| Formula | Symmetry | System | Functional | Remark | Result |
|---|---|---|---|---|---|
| K2Ge2H2PtO8 | C2 | - | ML-r2SCAN+rVV10 | - | ΔE_f -1.5 eV/atom |
| SiAsTe3 | R-3 | N_Te, Δμ at the growth limit of lowest defect ΔH_f | ML-r2SCAN+rVV10 with HSE06 band edges | further charges may be stable | E_form (E_F at midgap) 2.9 eV |
| Re(0001) on RuO2(101) (rutile structure) | - | - | ML-r2SCAN+rVV10 | this method failed a lab check | work of separation 3.4 J/m2 |
| NaTaWN4 | P21/m | - | ML-HSE06 | - | ΔE_f -0.6 eV/atom |